Estimated by a model fitted to DFT

1. monoclinic ZrO2, nearest-neighbor pair of interstitial K and a S atom occupying an O site: ML-HSE06 (remark: shallow levels aren't counted) (0/-1) level measured from the valence band maximum 5.02 eV
2. wurtzite BeO, nearest-neighbor pair of a vacant O site and Li substituting for Be: ML-HSE06 (remark: shallow levels aren't counted) +1/0 thermodynamic level (from VBM) 4.79 eV
3. α-quartz GeO2 (P3121), Al on Ge's site next to Ti on Ge's site: ML-HSE06 (remark: shallow levels aren't counted) thermodynamic 0/-1 level above the valence band 1.7 eV
4. θ-Al2O3 (C2/m), Mg_Al-F_i complex: ML-estimated HSE06 (remark: shallow levels aren't counted) ε(+1/0) referenced to the valence band edge 0.18 eV
5. h-BN, Sn substituting for B immediately neighbouring Y at a site normally held by B: surrogate HSE06 (remark: shallow levels aren't counted) position of the +1/-1 level above the VBM 3.41 eV
6. cuprite Cu2O, extra, interstitial Fe atom beside a Na atom occupying a Cu site: ML-predicted HSE06 (remark: shallow levels aren't counted) energy of the +2/+1 transition above the valence band top 0.52 eV
7. w-AlN, nearest-neighbour pair of the Ti_Al substitutional defect and one P atom in place of a host N atom: estimated HSE06 (remark: shallow levels aren't counted) +1/0 thermodynamic level (from VBM) 3.52 eV
8. rock-salt MgO, S on O's site next to Se on O's site: ML-estimated HSE06 (remark: shallow levels aren't counted) position of the +4/+3 level above the VBM 0.03 eV
9. m-HfO2, missing hafnium atom beside a phosphorus atom occupying a hafnium site: ML-estimated HSE06 (remark: shallow levels aren't counted) transition level above valence band (-3/-5) 4.96 eV
10. anatase TiO2, extra Ni atom between lattice sites next to F on the O sublattice: ML-estimated HSE06 (remark: shallow levels aren't counted) +3/+2 thermodynamic level (from VBM) 2.27 eV
11. 4H-SiC, interstitial K with O at a site normally held by C as its nearest neighbour: ML-predicted HSE06 (remark: shallow levels aren't counted) thermodynamic +1/-1 level above the valence band 3.13 eV
12. InGaZnO4 (P2/m), Sr on the Zn sublattice and the Mn_Zn substitutional defect on neighbouring sites, an ordered alloy: surrogate HSE06 (remark: shallow levels aren't counted) +2/+1 ionization level above the VBM 0.46 eV